## amorphous Ta0.7Mg0.3O2.05 on 4H-SiC
ML-r2SCAN with hybrid band edges results
remark: a learned potential made the glass; this method failed a lab check
CBO (Ta₀.₇Mg₀.₃O₂.₀₅ relative to 4H-SiC): 0.47 eV

## Li4NiGeO6 (space group C2), (010) surface
ML-r²SCAN results
energy of hydrogen adsorption with the regularized-restored SCAN (r²SCAN) functional: -2.56 eV

## orthorhombic ZrSi₂(010)/rhombohedral SrCeN₂(101̄4) contact
ML-r2SCAN+rVV10 with HSE06 band edges results
remark: this method failed a lab check
electron barrier height: 0.38 eV

## Na₅IO₆ (space group #12)
ML-HSE results
estimated band-gap energy: 3.84 eV